According to ML-r²SCAN+rVV10 with HSE06 band edges, a Ca substitutional on Rb in rhombohedral RbYS2 (R-3m, No. 166) (remark: further charges may be stable) has a charge-state transition level (+1/0) referenced to the VBM of 3.19 eV. According to ML-HSEsol, orthorhombic SbZn2N3 (Cmc21, No. 36) has a high-frequency relative permittivity of 5.99.